At the ML-r2SCAN+rVV10 level, Tl3Ca2PaSe6 [Pc] shows a me* of 14.6 m_0.

At the ML-r2SCAN+rVV10 level, monoclinic C24H18Cs2I2Mo4O3 [C2] shows a valence-band hole effective mass of 12.3 m_0.

According to ML-r2SCAN+rVV10, monoclinic ZnCuSnPdO4 [P2_1/m] has a compression modulus of 145 GPa.

According to ML-DFT (r2SCAN), the (100) surface of Cs5SnBiP2 [P21/c] has a surface formation energy of 0.18 J m-2.